Machine-learning estimates, not calculations

Calculations on a film of TiB2 (10-11) on HoHg (110) with surrogate r²SCAN+rVV10 yield a work of separation per unit area of 2.61 J m-2.

With surrogate r²SCAN+rVV10, we obtain for Cmc21 Sr2Nb2O7(010) on Pnma Ca2SiO4(100) a work of separation per unit area of 1 J m-2.

Calculations on Pm-3m HfRu(110) on Cmcm Pd3Te2(021) with surrogate r²SCAN+rVV10 yield a work of separation per unit area of 3.23 J m-2.

With surrogate r²SCAN+rVV10, we obtain for a film of Be (10-11) on Ta2Ni (110) a work of separation per unit area of 4.65 J m-2.

With surrogate r²SCAN+rVV10, we obtain for Fm-3m CoSi2(111) on Pm-3m TmIn3(111) a work of separation per unit area of 2.28 J m-2.

Calculations on a film of AlTaO4 (010) on Rb2O (110) with surrogate r²SCAN+rVV10 yield a work of separation per unit area of 1.55 J m-2.

With surrogate r²SCAN+rVV10, we obtain for P6/mmm ThIr5(0001) on Pm-3m VRh3(100) a work of separation per unit area of 5.82 J m-2.

With surrogate r²SCAN+rVV10, we obtain for a film of TiAl (001) on ScPO4 (110) (remark: this method failed a lab check: work of separation) a work of separation per unit area of 1.75 J m-2.

With surrogate r²SCAN+rVV10, we obtain for CuZn (110) on top of TiSi-terminated Ti5Si3 (10−11) (remark: this method has passed no lab check, and failed one on pairs that react) an interface separation energy of 2.9 J m-2.

With surrogate r²SCAN+rVV10, we obtain for a film of FeNi3 (110) on RuGa2 (111) (remark: this method failed a lab check: work of separation) a work of separation per unit area of 3.2 J m-2.

With surrogate r²SCAN+rVV10, we obtain for a film of TiAlN2 (001) [rock salt (100)] on LaRh (010) a work of separation per unit area of 2.11 J m-2.

Calculations on a film of Y4C5 (010) on monoclinic MoO2 (010) with surrogate r²SCAN+rVV10 yield a work of separation per unit area of 2.11 J m-2.

With surrogate r²SCAN+rVV10, we obtain for a film of AlO2H (100) on GaSb (110) a work of separation per unit area of 0.25 J m-2.

Calculations on a film of Pd (110) on AlInN2 (100) [wurtzite (11-20)] with surrogate r²SCAN+rVV10 (remark: this method failed a lab check: work of separation) yield a work of separation per unit area of 2.51 J m-2.

With surrogate r²SCAN+rVV10, we obtain for a film of Rh (100) on Hf2Ge (101) a work of separation per unit area of 5.27 J m-2.

Calculations on R-3m PdCoO2(0001) on P-3m1 Sc2C(01-11) with surrogate r²SCAN+rVV10 yield a work of separation per unit area of 5.45 J m-2.

With surrogate r²SCAN+rVV10, we obtain for a film of WN (10-10) on ScTe (10-10) a work of separation per unit area of 0.46 J m-2.

With surrogate r²SCAN+rVV10, we obtain for Pm-3m ScPt3(111) on Fm-3m Co2MnSi(110) a work of separation per unit area of 3.89 J m-2.

With surrogate r²SCAN+rVV10, we obtain for a film of Cu2CdSiTe4 (103) on LaYO3 (110) a work of separation per unit area of 0.9 J m-2.

Calculations on a film of Cu (111) on CaTe (100) with surrogate r²SCAN+rVV10 (remark: this method failed a lab check: work of separation) yield a work of separation per unit area of 0.99 J m-2.

Calculations on Cmcm HfSi2(001) on Pnma IrGe(011) with surrogate r²SCAN+rVV10 yield a work of separation per unit area of 2.74 J m-2.

With surrogate r²SCAN+rVV10, we obtain for a film of Co2MnSi (110) on ilmenite-type CaSnO3 (10-14) (remark: this method failed a lab check: work of separation) a work of separation per unit area of 1.65 J m-2.

With surrogate r²SCAN+rVV10, we obtain for a film of SrBr2 (100) on LaOS (110) a work of separation per unit area of 0.84 J m-2.

With surrogate r²SCAN+rVV10, we obtain for a film of ScPt (110) on Ir (111) a work of separation per unit area of 4.14 J m-2.

Calculations on a film of ZrRu (111) on Pt2Si (112) with surrogate r²SCAN+rVV10 yield a work of separation per unit area of 4.07 J m-2.

Calculations on a film of MgPd (100) on NdHg (110) with surrogate r²SCAN+rVV10 yield a work of separation per unit area of 2.56 J m-2.

Calculations on a film of Pt (110) on PtGe2 (110) with surrogate r²SCAN+rVV10 yield a work of separation per unit area of 3.75 J m-2.

Calculations on R3m NiS(10-11) on R-3 CaPdF6(11-20) with surrogate r²SCAN+rVV10 (remark: this method failed a lab check: work of separation) yield a work of separation per unit area of 0.86 J m-2.

With surrogate r²SCAN+rVV10, we obtain for a film of Ti2N (110) on NdSb (100) a work of separation per unit area of 2.11 J m-2.

With surrogate r²SCAN+rVV10, we obtain for a film of LaPt2 (111) on trigonal SiO2 (10-10) (remark: this method failed a lab check: work of separation) a work of separation per unit area of 3.37 J m-2.

Calculations on a film of Ru5Si3 (110) on ZrRh3 (110) with surrogate r²SCAN+rVV10 yield a work of separation per unit area of 5.05 J m-2.

Calculations on a film of V (100) on InGaSb2 (001) [zincblende (100)] with surrogate r²SCAN+rVV10 (remark: this method failed a lab check: work of separation) yield a work of separation per unit area of 2.84 J m-2.